Machine-learning estimates, not calculations

Within ML-predicted r2SCAN+rVV10, tantalum (111) (Im-3m) on a silver aluminum selenide (110) (I-42d) substrate (remark: this method failed a lab check: work of separation) is found to have a W_sep of 2.42 J/m^2.
Ta₂AlC (0001) (P6₃/mmc) on a palladium diselenide (001) (Pbca) substrate was studied in ML-predicted r2SCAN+rVV10 (remark: this method failed a lab check: work of separation), where its W_sep equals 3.11 J/m^2.
Cu₂SnTe₃ (121) (Imm2) on a tantalum dioxide (101) (P4₂/mnm) substrate was studied in ML-predicted r2SCAN+rVV10, where its W_sep equals 1.17 J/m^2.
vanadium monoboride (111) (Cmcm) on a Ba₂ZrO₄ (001) (I4/mmm) substrate was studied in ML-predicted r2SCAN+rVV10 (remark: this method failed a lab check: work of separation), where its W_sep equals 1.17 J/m^2.